Estimates for ideal, clean interfaces

Crystal & Functional & Remark & Result \\
\hline
In(101) on CaZrO3(001) (orthorhombic perovskite structure) & ML-estimated r2SCAN+rVV10 & this method failed a lab check: a work of adhesion's change between two substrates & work of separation (WoS) 0.67 J/m² \\
LaSe (100) on top of In2Si2O7 (110) & ML-estimated r2SCAN+rVV10 & this method failed a lab check: work of separation & work of interfacial separation 1.99 J/m² \\
Fm-3m Au(110) on I41/a BaWO4(001) & ML-estimated r2SCAN+rVV10 & this method failed a lab check: work of separation & work of interfacial separation 0.61 J/m² \\
Y5Ge3 (10-10) on top of CdZnTe2 (100) [zincblende (110)] & ML-estimated r2SCAN+rVV10 & this method failed a lab check: work of separation & work of interfacial separation 1.69 J/m² \\